Output of a DFT surrogate for materials that may not exist (not simulated directly)

Compound & Space group & System & Theory & Remark & Result \\
\hline
AlGaN2(0001)–GdSi interface & - & - & ML-r²SCAN & - & interfacial energy 0.6 J/m2 \\
ML HfS2/ZrSiSe interface & - & - & ML-r2SCAN+rVV10 & - & unrelaxed work of separation W_sep 0.3 J/m2 \\
Nb3SeC3 & Cm, no. 8 & - & ML-r2SCAN+rVV10 & - & bulk modulus B0 197 GPa \\
ordered CuGaSe1.5S0.5 & C2, no. 5 & - & an ML model of an optimally tuned hybrid with spin-orbit coupling & - & estimated energy band gap 1.6 eV \\
W(V) alloy at 400 K & - & - & ML-r²SCAN & - & ΔG_seg (bulk → GB) -0.2 eV \\
Zr4Si4RuPt & P4/mmm, no. 123 & - & ML-r²SCAN & - & formation enthalpy -1.0 eV/atom \\
silver orthoarsenate & Pmn2_1, no. 31 & silver hopping between interstitial positions, ion charge: 1, path: the easiest & ML-r2SCAN on a learned potential's paths & - & migration energy barrier 0.0 eV \\
tetragonal BaAu2O4(112)/cubic Si(110) heterostructure & - & - & ML-r2SCAN+rVV10 with HSE06 band edges & - & valence band offset of BaAu2O4 with respect to Si -1.5 eV \\
(11-20) V4C2SbAs surface & P-6m2, no. 187 & - & ML-r²SCAN & - & surface energy γ 1.5 J/m2 \\
Cu4Fe7Sc2Ge3N & P4/mmm, no. 123 & - & ML-r²SCAN & - & estimated energy band gap 0.0 eV \\
(100) MoYN3 surface & Pnc2, no. 30 & from the bulk band edges & ML-r²SCAN & - & VBM depth below vacuum 5.4 eV \\
two-layer LuAgP2Te6 & - & - & ML-r2SCAN+rVV10 & this method failed a lab check & energy per unit area required to separate the layers 0.29 J/m2 \\
CoCuSe4 & P2/m, no. 10 & neutral selenium vacancy defect, Se-rich & ML-r2SCAN+rVV10 & - & defect formation energy 1.2 eV \\
Sc7In2N9 & R-3, no. 148 & - & ML-HSE06 & - & modulus of rigidity 135 GPa \\
Bi3Cd3AlSe9 & Pmc2_1, no. 26 & - & ML-r2SCAN and r2SCAN+rVV10 & - & εs 26 \\
RaMnSbF & P4/nmm & neutral F vacancy, F-rich & ML-r²SCAN & - & defect formation energy 6.4 eV \\
amorphous Si–Y–Ti–O–N (23.7 at.% Si, 10.5 at.% Y, 4.7 at.% Ti, 38.5 at.% O and 22.6 at.% N) & - & - & ML-r²SCAN & a learned potential made the glass & energy of formation (E_form) -2.4 eV/atom \\
Ru2MoLa2Ba2O12 & Pnma, no. 62 & - & ML-r²SCAN & - & modulus of rigidity 55 GPa \\
C10H12N2O3S & P-1, no. 2 & - & ML-r2SCAN and r2SCAN+rVV10 & - & εs 4.0 \\
TiMn7 & Im-3m, no. 229 & paired Ti-on-Mn and Mn-on-Ti antisites, charge: 0 & ML-r²SCAN & - & formation energy of a close antisite pair -0.1 eV \\
V2AgKTe2O12 & Cc, no. 9 & - & ML-r2SCAN+U and HSE06 & - & εs 19 \\
Ni3Sc2 & Cmce, no. 64 & - & ML-r²SCAN & - & ωp 2.9 eV \\
Ba(110) on W2B(101) (CuAl2 structure) & - & - & ML-r2SCAN+rVV10 & this method failed a lab check & reversible work per unit area to separate the interface into two free surfaces 2.2 J/m2 \\
HgCaO2 & Cc, no. 9 & - & ML-r²SCAN & - & electron effective mass 0.9 m₀ \\